At the ML-DFT-r2SCAN level, SrLiScSeS₂ (Cmcm) shows an infrared intensity IIR of the strongest IR-active phonon of 814 km/mol.

At the ML-DFT-r2SCAN level, PdCoMgSiSe4 (I-4) shows an infrared intensity IIR of the strongest IR-active phonon of 655 km/mol.

At the ML-r²SCAN+U and HSE06 level, GaLaFeMoO₆ (P1) shows an infrared intensity IIR of the strongest IR-active phonon of 1112 km/mol.

At the ML-DFT-r2SCAN level, Cd₂P₂O₇ (P1̄) shows an infrared intensity IIR of the strongest IR-active phonon of 1437 km/mol.

At the ML-r²SCAN+rVV10 and r²SCAN level, Rb₂ZrSe₃ (P2₁/m) shows an infrared intensity IIR of the strongest IR-active phonon of 432 km/mol.

According to ML-r²SCAN and HSE06, Dy₃CaAsS₇ (P6₃) has an infrared intensity IIR of the strongest IR-active phonon of 1244 km/mol.

At the ML-DFT-r2SCAN level, Ba2MgUO6 (Fm-3m) shows an infrared intensity IIR of the strongest IR-active phonon of 3875 km/mol.

According to ML-r²SCAN+U and HSE06, NiGaF₆ (R3̄) has an infrared intensity IIR of the strongest IR-active phonon of 875 km/mol.

According to ML-r²SCAN+U and HSE06, YScSO₆ (P3̄1c) has an infrared intensity IIR of the strongest IR-active phonon of 2979 km/mol.

According to ML-DFT-r2SCAN, Hf₂Ni₂InSb (I4̄2d) has an infrared intensity IIR of the strongest IR-active phonon of 648 km/mol.

At the ML-r²SCAN+U and HSE06 level, YFeSeO₆ (P4̄2₁m) shows an infrared intensity IIR of the strongest IR-active phonon of 2014 km/mol.

According to ML-DFT-r2SCAN, PbI₂O₄ (P4₂/mbc) has an infrared intensity IIR of the strongest IR-active phonon of 1520 km/mol.

According to ML-DFT-r2SCAN, Cs₃P (P6₃/mmc) has an infrared intensity IIR of the strongest IR-active phonon of 518 km/mol.

According to ML-r²SCAN+rVV10 and r²SCAN, AlP2Pb4IO14 (P312) has an infrared intensity IIR of the strongest IR-active phonon of 3750 km/mol.

At the ML-DFT-r2SCAN level, LaBiO₃ (R3c) shows an infrared intensity IIR of the strongest IR-active phonon of 1554 km/mol.

According to ML-DFT-r2SCAN, Ba₉Sr₃Cd₄Se₁₂O₄ (Cmmm) has an infrared intensity IIR of the strongest IR-active phonon of 1294 km/mol.